Estimated by a model fitted to DFT

Calculations on the Sb–Fe complex (Sb_Ga–Fe_i) in monoclinic GaInO4Zn [No. 10] (an ordered alloy) with estimated HSE06 yield a binding energy (positive if they attract) (between neutral defects) of 0.12 eV.